Output of a DFT surrogate for materials that may not exist (not simulated directly).

According to ML-r2SCAN, Pa6NbCo5 (Immm) has an average volume per atom of 18 Å³ per atom. According to ML-r2SCAN, Sn15PoS14 (Immm) has an average volume per atom of 26 Å³ per atom.